| crystal | symmetry | case | method | remark | result |
|---|---|---|---|---|---|
| ScMn2Ge2 | I4/mmm | Ge and Mn on each other's sites, charge: 0 | ML-r²SCAN | - | antisite pair formation energy (nearby sites) 2.4 eV |
| CeCdF6 | R-3, No. 148 | - | ML-r²SCAN | - | electronic contribution to the dielectric constant from r2SCAN 2.5 |
| Ge10Sb15Te18Se57 glass | - | - | ML-r²SCAN | a learned potential made the glass | ε(0) 18 |
| W(110) on Li2CO3(001) (zabuyelite structure) | - | - | ML-r2SCAN+rVV10 with HSE06 band edges | - | Schottky barrier Φn 3.7 eV |
| (Y2O3)0.404(HfO2)0.529(Ga2O3)0.066 glass | - | - | ML-r2SCAN+rVV10 | a learned potential made the glass | modulus of elasticity 124 GPa |
| amorphous SiO2/HfO2 with a mixed-oxide dipole layer (75% Ga, 25% Li) | - | - | ML-r²SCAN | a learned potential made the glass; this method failed a lab check; the HfO2 is largely crystalline | threshold voltage shift -0.30 V |
| TbErAg2Se4 | Cmm2, No. 35 | substitutional Mg impurity at the Er site (Mg_Er), optimal growth conditions for forming the defect | ML-r2SCAN with HSE06 band edges | further charges may be stable | formation energy with the Fermi level at midgap -0.2 eV |
| 1L PbI2/Y (0001) interface | - | - | ML-r2SCAN+rVV10 | - | work per unit area to rigidly separate the interface 3.1 J/m2 |
| Rh5Pb3 | Cmcm | (001) surface | ML-r²SCAN | - | workfunction 4.2 eV |
| LaPt5 on ZnS(001) | - | - | ML-r2SCAN with HSE06 band edges | this method failed a lab check | Schottky barrier Φn 1.4 eV |
| HfNi2Si2/Si (110) interface | - | - | ML-r²SCAN | - | interface energy 1.3 J/m2 |
| AlSnO(BO3) | Pnma, No. 62 | vacancy-mediated Sn self-diffusion, ion charge: 2, path: the easiest | ML-r2SCAN+rVV10 on a learned potential's paths | - | migration energy 1.6 eV |
| Fe (110)/MgSiN2 (010) | - | - | ML-r2SCAN+rVV10 with HSE06 band edges | - | Schottky barrier Φn 2.7 eV |
| YPb2Sn | Cmcm, No. 63 | (010) surface | ML-r²SCAN | - | workfunction 4.0 eV |
| La9InAl2 | P4/mmm, No. 123 | - | ML-r²SCAN | - | E_form -0.3 eV atom⁻¹ |
| ErH2/ZnTe (001) interface | - | - | ML-r²SCAN | - | interface energy -0.2 J/m2 |